# Approximate values from a learned model for materials that may not exist (not simulated directly)

With ML-r2SCAN meta-GGA, we obtain for TlSr₂VRe₂O₁₂ (space group #15) a cohesive energy of 5.7 eV/atom. Calculations on Zn2(O2)(TeO4)2 (space group P21/c) with ML-r2SCAN meta-GGA yield a valence band DOS mass of 15 m_e. With ML-r2SCAN meta-GGA, we obtain for HfSnSe3 (space group R3m) a P-wave velocity VP of 2.9 km/s. Calculations on LaNbSiGeRu (space group #12) with ML-r2SCAN meta-GGA yield a mean atomic volume of 19 Å3/atom. Calculations on GdAgSi (space group #189) with ML-r2SCAN meta-GGA yield a reflectance at a wavelength of 633 nm of 47 %. With ML-r2SCAN shifted to the HSE06 gap, we obtain for Sr5Cu3SbH12Se2O13 (space group P21/m) a n at 589 nm of 1.9. With ML-r2SCAN+rVV10, we obtain for Cr₂TiSi (space group #225) a magnetization M of 0.42 μB/atom. Calculations on Sb(0001) deposited on BeAl₂O₄(101) with ML-r2SCAN+rVV10 yield an interfacial distance of 2.1 Å. With ML-r2SCAN meta-GGA, we obtain for NaYP₂O₇ (space group #4) a valence-band separation Ev1 − Ev2 of 0.00 eV. With ML-r2SCAN+rVV10, we obtain for a film of SrF₂(111) on As₂Te₃(100) an interfacial dipole energy of 0.0 eV. Calculations on LaGeAtI₃Cl (space group #162) with ML-r2SCAN+rVV10 yield an electron effective mass along [001] of 2.8 m_e. With ML-r2SCAN meta-GGA, we obtain for Ga₄Ge₄Ir₇Rh (space group #11) a bandwidth of hyperbolic dispersion of 0.00 eV.